Surrogate-model predictions

Task: estimate the ML-predicted HSE result for the complex formed by F incorporated on the Si sublattice and an interstitial F atom (F_{Si}–Fᵢ) in 4H-silicon carbide.
Answer: pairing energy (F_{Si}• + Fᵢ′ → (F_{Si}–Fᵢ)×, positive means attraction) 2.83 eV

Q: What does ML-predicted HSE give for the complex formed by an interstitial C atom and an interstitial Mn atom (Cᵢ–Mnᵢ) in diamond cubic silicon [Fd-3m]?
A: The pairing energy (Cᵢ′ + Mnᵢ× → (Cᵢ–Mnᵢ)′, positive means attraction) is 2.23 eV.